compound	method	interface energy per unit area [J/m^2]
ErAs on AlN(000-1)	ML-DFT (r2SCAN)	2.10
MoPt2Si3 in contact with β-Ga2O3(-201)	ML-DFT (r2SCAN)	-0.53
Nb3Ge in contact with InGaP2(001)	ML-DFT (r2SCAN)	-0.10
IrSn in contact with Ge(111)	ML-DFT (r2SCAN)	0.42
CaAu5 in contact with Si(110)	ML-DFT (r2SCAN)	0.38
NiSb in contact with AlGaN2(0001)	ML-DFT (r2SCAN)	1.59
ScPt in contact with 3C-SiC(100)	ML-DFT (r2SCAN)	1.26
Os in contact with AlGaAs2(001)	ML-DFT (r2SCAN)	2.01
Ag3Sb in contact with GaP(100)	ML-DFT (r2SCAN)	0.76
LuSi in contact with c-BN(001)	ML-DFT (r2SCAN)	2.99
Mo3S4 in contact with c-BN(110)	ML-DFT (r2SCAN)	3.39
Ru on SiGe(110)	ML-DFT (r2SCAN)	0.39
ScSi on InGaAs2(110)	ML-DFT (r2SCAN)	-0.16
ScGa on ZnSe(001)	ML-DFT (r2SCAN)	-0.97
Ga in contact with BAs(001)	ML-DFT (r2SCAN)	0.57
WNi4 in contact with Ge(100)	ML-DFT (r2SCAN)	0.50
RhSb on diamond(111)	ML-DFT (r2SCAN)	3.93
Nb3Pt in contact with AlGaN2(0001)	ML-DFT (r2SCAN)	0.85
SrSi in contact with CdS(0001)	ML-DFT (r2SCAN)	-2.00
ScRh3 in contact with AlGaAs2(001)	ML-DFT (r2SCAN)	-0.04
VNi3 in contact with SiGe(100)	ML-DFT (r2SCAN)	0.28
Eu in contact with AlGaN2(000-1)	ML-DFT (r2SCAN)	-0.03
TiIr3 in contact with AlGaN2(0001)	ML-DFT (r2SCAN)	1.56
Mo3Si in contact with 4H-SiC(0001)	ML-DFT (r2SCAN)	2.24